# Output of a DFT surrogate for possibly hypothetical materials

[ML-r2SCAN] Rb2CuAsO4 (space group P21/m, no. 11) (remark: without LO-TO splitting): highest-frequency Γ mode without LO–TO splitting = 869 cm⁻¹
[ML-RPBE] Hf3Rh4Zn(01-12) (space group R-3m, no. 166): ΔE_O (RPBE) = -1.78 eV
[ML-r2SCAN] Li3Sr2SiSb4(102) (space group P-4m2, no. 115): specific surface energy = 0.46 J/m²
[an ML model of a dielectric-dependent hybrid with spin–orbit coupling] SrxPb1−xTiO3 (x = 0.5)/KTaxNb1−xO3 (x = 0.5), coherently strained to (001)-oriented SrTiO3 (remark: this method failed a lab check): Ev(Sr0.5Pb0.5TiO3) - Ev(KTa0.5Nb0.5O3) = 1.23 eV